Within ML-r²SCAN with hybrid band edges, an a-Zr₀.₆Ti₀.₄O₂ gate dielectric on 4H-SiC (remark: a learned potential made the glass; this method failed a lab check) is found to have an electron barrier of -0.12 eV.

Within ML-r²SCAN, ZrNbInNi8Ge (P6/mmm) is found to have a plasma frequency of 2.66 eV.

PbF₂(110) (fluorite type) with a Pt(111) overlayer was studied in ML-r²SCAN+rVV10 with HSE06 band edges, where its electron barrier equals 3.34 eV.

Within ML-HSE06+SOC, an AlAs/ZnS₀.₁₂₅Se₀.₅Te₀.₃₇₅ heterostructure, pseudomorphic on GaAs(001) (remark: this method failed a lab check) is found to have a hole barrier from the first layer into the second of -0.16 eV.

Sn₂Tl₂CsCl₇ (Imm2, #44) was studied in ML-r²SCAN+rVV10, where its electron effective mass equals 0.49 m_e.

the PdSe₂ monolayer/Al(100) interface was studied in ML-r²SCAN+rVV10, where its unrelaxed work of separation equals 3.68 J/m².

F4̄3m InP(110) on top of P6₃/mmc YCuO₂(112̄0) was studied in ML-r²SCAN+rVV10 with HSE06 band edges, where its valence offset (film less substrate) equals 0.83 eV.

V(Cd) (q = 0) in ordered CdTe₀.₂₅S₀.₇₅ (Pmm2, #25) (Cd-rich regime) was studied in ML-r²SCAN+rVV10, where its formation energy equals 2.78 eV.